Neural-network predictions:

ML-r2SCAN with HSE06 band edges run on CuNbS3 [Pnma], Co on Cu's site (remark: further charges may be stable) finished: (+/0) donor level above the valence band = 0.63 eV
ML-r2SCAN run on Pb₂La₄I₃ (011̄2) [No. 164] finished: WF = 3.27 eV
ML-r2SCAN run on Pb₃Tl–a-Al₂O₃ interface (remark: a learned potential made the glass) finished: unrelaxed work of separation = 0.25 J/m2
ML-r2SCAN+rVV10 with HSE06 band edges run on monoclinic CuAl(001)/orthorhombic SrH₂(001) contact, fit 4 (remark: this method failed a lab check) finished: Schottky barrier Φn = 1.18 eV